Learned estimates of DFT results for materials that may not exist

[ML-r²SCAN] Ta6Ti3Tl6Mo2WO33 (#15): formation energy from the elements = -2.56 eV per atom
[ML-r²SCAN] Ba3Ca3LuSc2Cu6P9 (#164): formation energy from the elements = -1.11 eV per atom
[ML-r²SCAN] Ca2Pd2Pt2As3 (#119): formation energy from the elements = -0.89 eV per atom
[ML-HSEsol] Hg16Be16S31O (#5): formation energy from the elements = -0.71 eV per atom
[ML-r2SCAN+rVV10] Rb6Mn6Se5S7 (P-3m1): formation energy from the elements = -1.11 eV per atom
[ML-r²SCAN] Sr8CrRh7F40 (#2): formation energy from the elements = -2.96 eV per atom
[ML-r²SCAN] ZrO(SO4) (Pnma): formation energy from the elements = -2.39 eV per atom
[ML-r²SCAN] La2Pt8Ge (Amm2): formation energy from the elements = -0.91 eV per atom